Surrogate-model predictions

ML-estimated hybrid DFT (HSE06) gives F on C's site next to interstitial Co in 4H-SiC [P63mc] a binding energy of the complex (n-type limit, EF = Ec, positive means attraction) of 2.32 eV.
surrogate hybrid DFT (HSE06) predicts that As on O's site next to Y on Hf's site in HfO2 [Pca21] has a binding energy of the complex (neutral pair from neutral constituents, positive means attraction) of 2.26 eV.
ML-hybrid DFT (HSE06) gives the Hf–S complex (HfW–SSe) in 2H-WSe₂ a binding energy of the complex (EF = Ev + Eg/2, positive means attraction) of 0.11 eV.
ML-hybrid DFT (HSE06) predicts that the B–F complex (BGa–FO) in InGaZnO₄ [P2/m] (ordered arrangement of the alloy atoms) has a binding energy of the complex (n-type limit, EF = Ec, positive means attraction) of 0.52 eV.